ML-r2SCAN+U predicts that Ra4Sr2Mg2MnTiMo2S18 [Immm] has a predicted smallest direct gap of 0.46 eV.